Estimates, from a fitted model

# ML-estimated formation enthalpy [eV per atom]; ML-estimated volume per atom [Å³]
Th₃S₂: -1.64 25.2
CaUO4: -3.44 13.30
UMn6As6: -0.50 17.20
TbUS₄ (No. 141): -1.85 21.3
PuC: -0.37 16.22
Cs₂RbPuCl₆: -2.37 36.9
U₃B₄: -0.51 12.99
UV₄C₄: -0.54 11.15
ThLa₃: -0.03 36.2
USO₅: -2.40 14.90
Eu₂Si₄Th₃: -0.75 25.5
Sr2Pu2Fe2NiO10: -2.70 12.52
U₂GeH₄O₁₀: -2.24 12.77
Ho₂Th₂O₇: -4.10 14.37
HfTh: -0.10 27.9
Ce₃Th₆As₈P₃: -1.55 25.2
USb₃: -0.48 26.3
UFeTe₄: -0.56 27.1
UZr₂O₆: -3.74 12.72
PtPo: -0.16 23.6
ThMo₁₂: 0.03 16.63
AmI₃ (No. 176): -1.49 38.1
Pu₃Bi: -0.58 28.0
Rb₂NaPuBr₆: -2.00 36.1